The numbers that follow are not calculations or measurements: all are machine-learned estimates of what the specified method would give. Some random noise has been added.

Result for Al2O3 (R-3c) containing Cu occupying one Al site and a vacant O site as nearest neighbours, ML-estimated HSE06 level, association energy (energy released on pairing, with all species neutral): about 5.1 eV.
[ML-estimated HSE06] The pair dissociation energy (energy needed to split the neutral pair into isolated neutral defects) for the O vacancy next to a single Hf interstitial in anatase TiO2 is -0.6 eV.
Evaluating the segregation energy (energy change on moving the dopant from inside the semiconductor to its most stable interface site) for an extra Cu atom between lattice sites at the interface that SiGe(110) forms with PdSi (MnP type) (remark: an idealized interface) with ML-estimated r2SCAN gives -1.4 eV.
Our ML-estimated HSE06 estimate of the interstitial trapping energy (energy before capture minus energy after, neutral charge states throughout) for the Cr interstitial trapped by the dopant-decorated vacancy CV in Si (Fd-3m) is about 3.60 eV.
The ML-estimated r2SCAN data give the interface segregation energy for In on a host lattice site at the junction of VSi2 and SiGe(001) (remark: an idealized interface) as about -0.8 eV.
Result for the Mn interstitial next to an extra Cl atom between lattice sites in germanium, ML-estimated HSE06 level, neutral complex binding energy: 0.74 eV.
